Values estimated by a neural network for real and hypothetical materials

[ML-r2SCAN+rVV10] monolayer h-BN on Ti(0001): unrelaxed work of separation W_sep = 1.81 J/m^2
[ML-r2SCAN+rVV10] monolayer SnO on NiSi2(110): unrelaxed work of separation W_sep = 0.92 J/m^2
[ML-r2SCAN+rVV10] NbS2–monolayer MoS2 interface: unrelaxed work of separation W_sep = 0.32 J/m^2
[ML-r2SCAN+rVV10] TiN(100)–monolayer Bi2Te3 interface: unrelaxed work of separation W_sep = 0.65 J/m^2
[ML-r2SCAN+rVV10] Ta2Se–monolayer ZrS2 interface: unrelaxed work of separation W_sep = 0.43 J/m^2
[ML-r2SCAN+rVV10] monolayer SnSe on Au(100): unrelaxed work of separation W_sep = 1.02 J/m^2
[ML-r2SCAN+rVV10] Pt3Sn(111)–monolayer antimonene interface: unrelaxed work of separation W_sep = 1.66 J/m^2
[ML-r2SCAN+rVV10] Ni(100)–monolayer PtS2 interface: unrelaxed work of separation W_sep = 2.09 J/m^2
[ML-r2SCAN+rVV10] monolayer PbI2 on RuO2(110): unrelaxed work of separation W_sep = 0.29 J/m^2
[ML-r2SCAN+rVV10] PdTe2–monolayer PtS2 interface: unrelaxed work of separation W_sep = 0.27 J/m^2
[ML-r2SCAN+rVV10] monolayer BiOBr on Ni(111): unrelaxed work of separation W_sep = 0.53 J/m^2
[ML-r2SCAN+rVV10] Ir(111)–monolayer WSSe (Se side down) interface: unrelaxed work of separation W_sep = 0.98 J/m^2